Estimates, from a fitted model

# ML-estimated volume per atom [Å³]
Rb$_{3}$BiF$_{6}$ = 21.6
Ce$_{3}$WO$_{6}$F$_{3}$ = 13.62
SrCu$_{9}$Pd$_{4}$ = 14.31
FePH4PbO4 = 11.39
AlC$_{5}$Br$_{3}$H$_{8}$P = 14.97
RbVH6C2S2 = 13.87
K$_{2}$Mn$_{3}$ZnO$_{8}$ = 13.20
YLi$_{11}$ = 22.8
triclinic Zn$_{2}$Co$_{3}$H$_{29}$N$_{7}$Br$_{7}$O$_{7}$ (P$\bar{1}$) = 11.48
PtI$_{3.84}$Cl$_{0.16}$ = 34.7
monoclinic Tl$_{2}$Re$_{3}$O$_{6}$ (C2/c) = 14.40
Ba$_{3}$MoBr$_{2}$O$_{5}$ = 21.9
Ti$_{2}$H$_{8}$N$_{5}$PO$_{3}$ = 9.33
monoclinic KP$_{2}$HO$_{6}$ (P2$_{1}$/c) = 13.37
LiCo$_{1.2}$Ni$_{4.8}$Ge$_{6}$ = 13.33
SrRu$_{2}$O$_{5}$ = 12.94